Output of a DFT surrogate for known or invented materials (not simulated directly)

We ran ML-r2SCAN+rVV10 and r2SCAN on tetragonal AgAl5S8 (space group #111) and found that its mean longitudinal polar phonon is 48 meV.